Surrogate-model predictions

formula & space group & case & functional & remark & result \\
\hline
crystalline InGaZnO4, with Ga and Zn ordered in rows & - & Si_Zn substitution next to a vacancy on the Zn site & estimated HSE06 & - & energy gain upon Si_Zn(+2) + v_Zn(-1) → Si_Zn–v_Zn(+1) 1.29 eV \\
monoclinic ZrO2 & P21/c & substitutional As on the Zr sublattice paired with a Ni_i interstitial & ML-predicted HSE06 & - & energy lowering upon pairing, As_Zr(+1) + Ni_i(+1) → As_Zr–Ni_i(+2) 0.42 eV \\
α-Al2O3 & R-3c & complex of Ga on the Al site and substitutional Se on the O sublattice & surrogate HSE06 & - & binding energy at E_F = mid-gap 0.27 eV \\
h-BN & P63/mmc & F at a site normally held by N and the Na-on-B substitution side by side & ML-estimated HSE06 & shallow levels aren't counted & position of the +1/0 level above the VBM 2.16 eV \\
β-Ga2O3 & - & 1NN complex of the O_i defect with a single Se atom replacing O & ML-HSE06 & shallow levels aren't counted & ε(+4/+2) above the valence band maximum 0.88 eV \\
ZnS & F-43m & +1 state of F_S bound to a nearest-neighbour S vacancy, zinc-blende & ML-predicted r2SCAN & - & activation energy for migration 2.48 eV \\
diamond-cubic Ge & Fd-3m & interstitial K with Sn substituting for Ge as its nearest neighbour & surrogate HSE06 & - & binding energy of the +1 complex 0.06 eV \\
2H-WSe2 & P63/mmc & Nb at a W site next to a Si_W substitution & ML-estimated HSE06 & shallow levels aren't counted & ε(-1/-2) − E_V 0.88 eV \\
monoclinic HfO2 & - & B atom occupying a Hf site paired with a Be interstitial & ML-estimated HSE06 & shallow levels aren't counted & location of ε(+2/+1) above the valence band edge 0.32 eV \\
diamond cubic Si & Fd-3m & nearest-neighbor pair of a Li atom at an interstitial site and N replacing a Si atom & surrogate HSE06 & shallow levels aren't counted & location of ε(+1/0) above the valence band edge 0.01 eV \\
GaSb & - & interstitial F with charge -1, zinc-blende & ML-estimated r2SCAN & - & hopping barrier for long-range diffusion 0.95 eV \\
zinc-blende InP & - & Ga on In's site next to a vacancy of In & ML-HSE06 & - & pair binding energy (Ga_In(0) + v_In(-1) → Ga_In–v_In(-1)) 0.12 eV \\
zinc-blende ZnSe & F-43m & S_Se substitution beside carbon in place of one selenium atom & ML-predicted HSE06 & - & neutral binding energy 0.24 eV \\
zinc-blende AlAs & - & O on As's site next to Sn on Al's site & ML-HSE06 & - & binding energy (positive if they attract) (O_As(+1) + Sn_Al(+1) → O_As–Sn_Al(+2)) -0.3 eV \\
garnet Y3Al5O12 & - & interstitially diffusing W, q = +1 & ML-estimated r2SCAN & - & migration energy 1.19 eV \\
rhombohedral LaAlO3 & - & lanthanum vacancy beside the aluminum vacancy & ML-predicted HSE06 & shallow levels aren't counted & position of the -4/-6 level above the VBM 1.77 eV \\
4H-SiC & - & complex of substitutional Sc on the Si site and an interstitial N atom at nearest-neighbour separation & estimated HSE06 & - & neutral binding energy 1.69 eV \\
FOY & R-3m, no. 166 & vanadium hopping between interstitial positions, rhombohedral, neutral & ML-estimated HSE06 & - & migration barrier 1.71 eV \\
wurtzite AlN & P63mc & Fe_Al-P_N pair & ML-predicted HSE06 & shallow levels aren't counted & transition level for +3/+2 relative to the VBM 0.32 eV \\
beta-Si3N4 & - & Na on Si's site next to Si on N's site & ML-predicted HSE06 & shallow levels aren't counted & +1/0 level relative to the VBM 1.95 eV \\
orthorhombic Si2N2O & - & Cu atom occupying a Si site next to Sc in place of one Si atom & ML-predicted HSE06 & shallow levels aren't counted & CBM-referenced depth of ε(-1/-2) 4.69 eV \\
cubic Y2O3 & Ia-3 & B on Y's site next to Sc on Y's site & ML-estimated HSE06 & shallow levels aren't counted & ε(-1/-2) measured down from the conduction band edge 0.42 eV \\
WS2 & P63/mmc & Ta on interstitial sites in the +2 charge state, bulk 2H & ML-predicted r2SCAN & - & long-range migration barrier 1.53 eV \\
hexagonal La2O3 & - & Li_La-P_O complex & ML-HSE06 & shallow levels aren't counted & +5/+3 charge-state transition energy above the VBM 1.71 eV \\
rock-salt MgO & - & nearest-neighbor pair of a potassium atom at an interstitial site and substitutional boron on the magnesium sublattice & ML-predicted HSE06 & - & complex binding energy with E_F at the conduction band's bottom 1.9 eV \\
hafnon, HfSiO4 & - & P substituting for Hf next to substitutional Y on the Hf sublattice & ML-predicted HSE06 & - & stabilization energy of the pair in P_Hf(+1) + Y_Hf(-1) → P_Hf–Y_Hf(0) 0.52 eV \\
rutile GeO2 & - & La on Ge's site next to interstitial C & surrogate HSE06 & shallow levels aren't counted & transition level for +1/0 relative to the VBM 2.58 eV \\
rutile TiO2 & P42/mnm & single Nb atom replacing Ti as a nearest neighbour of Cu occupying one Ti site & surrogate HSE06 & shallow levels aren't counted & charge transition level (0/-1) below the conduction band minimum 2.2 eV \\
bixbyite In2O3 & - & F on O's site next to Te on O's site & ML-HSE06 & - & equilibrium binding energy at the conduction band's bottom 0.31 eV \\
α-quartz SiO2 & - & interstitial Cr next to one Te atom in place of a host O atom & estimated HSE06 & - & stabilization energy of the pair in Te_O(0) + Cr_i(-1) → Te_O–Cr_i(-1) 1.21 eV \\
zinc-blende GaAs & - & substitutional S on the As site paired with the C_i defect at nearest-neighbour distance & estimated HSE06 & shallow levels aren't counted & +1/0 charge-state transition energy above the VBM 0.65 eV \\
HfZrO4 & Pc & Fe migration by the interstitial mechanism, ordered ferroelectric, charge +2 & ML-estimated HSE06 & - & energy barrier for diffusion (excluding formation) 2.46 eV \\